Estimated by a model fitted to DFT

Pbcn V2C(010)/P63mc AlN(10-10)
functional: surrogate r²SCAN+rVV10
remark: this method failed a lab check: work of separation
work of separation: 3.6 J/m²

Pm-3m AuZn(111) on P63mc GaN(11-20)
functional: surrogate r²SCAN+rVV10
remark: this method failed a lab check: work of separation
work of separation: 2 J/m²

I4/mcm CuAl2(110) on I41/amd SrCu2O2(101)
functional: surrogate r²SCAN+rVV10
remark: this method failed a lab check: work of separation
work of separation: 1.5 J/m²

Im-3m Na(110)/P6/mmm NbB2(0001)
functional: surrogate r²SCAN+rVV10
work of separation: 1.8 J/m²

Pm-3m SrHg(100)/Fm-3m NaCl(100)
functional: surrogate r²SCAN+rVV10
remark: this method failed a lab check: work of separation
work of separation: 0.5 J/m²

Pm-3m PaIr3(111)/Fm-3m Rb2S(111)
functional: surrogate r²SCAN+rVV10
remark: this method failed a lab check: work of separation
work of separation: 1.4 J/m²

P-62m Pt2Ge(10-10)/Ia-3 AgSbF6(100)
functional: surrogate r²SCAN+rVV10
remark: this method failed a lab check: work of separation
work of separation: 1 J/m²

P-3m1 Zr5Te6(11-20)/F-43m InP(110)
functional: surrogate r²SCAN+rVV10
remark: this method failed a lab check: work of separation
work of separation: 1.1 J/m²

I4/mcm Zr2Si(101)/C2/m Ni3Sn4(20-1)
functional: surrogate r²SCAN+rVV10
work of separation: 3 J/m²

P3121 IrGe4(0001)/P63/mmc LiO(0001)
functional: surrogate r²SCAN+rVV10
remark: this method failed a lab check: work of separation
work of separation: 2 J/m²

Fm-3m Co2FeAl(110)/Fm-3m YSe(100)
functional: surrogate r²SCAN+rVV10
work of separation: 2 J/m²

Cc Cu2SiS3(010)/Pm-3m BaZrO3(110)
functional: surrogate r²SCAN+rVV10
work of separation: 1.5 J/m²

P-6m2 LiPd(10-11)/P-31c Ti3O(10-10)
functional: surrogate r²SCAN+rVV10
work of separation: 2.7 J/m²

Fm-3m Al(111)/Pnma Pd3B(001)
functional: surrogate r²SCAN+rVV10
work of separation: 3.4 J/m²

P6/mmm ZrB2(0001) on Pm-3m ZrRu(111)
functional: surrogate r²SCAN+rVV10
work of separation: 5.4 J/m²

Fm-3m Co2FeGa(100)/I-4 Cu2ZnSnSe4(100)
functional: surrogate r²SCAN+rVV10
remark: this method failed a lab check: work of separation
work of separation: 2.4 J/m²